A fitted model's guesses for known or invented materials (not first-principles results):

[ML-r2SCAN meta-GGA] Ac3NbSb5 [I4/mcm]: free-carrier plasma frequency = 2.3 eV
[ML-r2SCAN meta-GGA] TaFeRuGe [I-4m2]: free-carrier plasma frequency = 3.5 eV
[ML-r2SCAN meta-GGA] TiNbFeRh5 [Cmmm]: free-carrier plasma frequency = 3.7 eV
[ML-r2SCAN meta-GGA] La3Pt4Au2 [C2/m]: free-carrier plasma frequency = 3.3 eV